{"formula": "Tl2DyCl5", "sg": "Pnma", "xc": "ML-r²SCAN+rVV10", "hole effective mass m_h* [mₑ]": 1.5}
{"formula": "RbHTeO4", "sg": "P2_1/c, #14", "xc": "ML-r2SCAN", "hole effective mass m_h* [mₑ]": 15}